| Crystal | Functional | Remark | Conduction offset (film less substrate) [eV] |
|---|---|---|---|
| Ba₂HfS₄(001) on top of InN(112̄0) | ML-r²SCAN+rVV10 with HSE06 band edges | - | 0.7 |
| Rb₂HgO₂(101) on top of Ba₄Sb₂O(001) | ML-r²SCAN+rVV10 with HSE06 band edges | - | -0.4 |
| Li₃PO₄(100) on top of monoclinic Ga₂O₃(100) | ML-r²SCAN+rVV10 with HSE06 band edges | - | 3.5 |
| tetragonal GeO₂(110) on top of Ag₂GeS₃(110) | ML-r²SCAN+rVV10 with HSE06 band edges | - | -0.6 |
| BiSe₂(101̄) on top of LaSF(001) | ML-r²SCAN+rVV10 with HSE06 band edges | - | -0.1 |
| CaCl₂(010) on top of trigonal La₂O₃(011̄1), coincidence cell 2 | ML-r²SCAN+rVV10 with HSE06 band edges | - | 0.6 |
| KYS₂(101̄4) on top of AlInP₂(001) [zincblende (100)] | ML-r²SCAN+rVV10 with HSE06 band edges | - | -0.3 |
| IrF₃(101̄1) on top of orthorhombic WO₃(100) | ML-r²SCAN+rVV10 with HSE06 band edges | - | 2.3 |
| DyCl₃(010) on top of PdS(110), coincidence cell 2 | ML-r²SCAN+rVV10 with HSE06 band edges | 4f levels left out | 1.9 |
| R-3m LiCoO2(0001) on P2/c MgWO4(110) | ML-r²SCAN+rVV10 with HSE06 band edges | - | 2.1 |
| MgCN₂(011̄2) on top of Ag₂GeS₃(100) | ML-r²SCAN+rVV10 with HSE06 band edges | - | 3.1 |
| CuInSe₂(110) on top of CuGaSe₂(101) | ML-r²SCAN+rVV10 with HSE06 band edges | - | -0.5 |
| As₂Se₃(010) on top of InTaO₄(010) | ML-r²SCAN+rVV10 with HSE06 band edges | - | -1.5 |
| BaWO₄(112) on top of cubic GeTe(111) | ML-r²SCAN+rVV10 with HSE06 band edges | - | 1.7 |
| hexagonal GaN(112̄0) on top of La₂Si₂O₇(011) | ML-r²SCAN+rVV10 with HSE06 band edges | - | -2.5 |
| HgI₂(001) on top of GaP(110) | ML-r²SCAN+rVV10 with HSE06 band edges | - | -1.2 |
| NaBr(110) on top of KZnF₃(100) | ML-r²SCAN+rVV10 with HSE06 band edges | - | 0.9 |
| P-3m1 MgBr2(0001) on Aea2 Si2CN4(100) | ML-r²SCAN+rVV10 with HSE06 band edges | - | -1.0 |
| Ia-3 Lu2O3(110) on Fd-3m ZnAl2O4(110) | ML-r²SCAN+rVV10 with HSE06 band edges | - | -0.1 |
| SnTe(100) on top of LaOBr(001) | ML-r²SCAN+rVV10 with HSE06 band edges | - | -1.1 |
| BaZnO₂(0001) on top of InGaO₃(101̄0), coincidence cell 3 | ML-r²SCAN+rVV10 with HSE06 band edges | - | 1.4 |
| Te₄O₉(0001) on top of SiS₂(100) | ML-r²SCAN+rVV10 with HSE06 band edges | - | -0.8 |
| CdTe(100) on top of ZnAl₂Te₄(100) | ML-r²SCAN+rVV10 with HSE06 band edges | - | -0.6 |
| cubic C(100) on top of SiGe(110) | ML-r²SCAN+rVV10 with HSE06 band edges | - | 3.5 |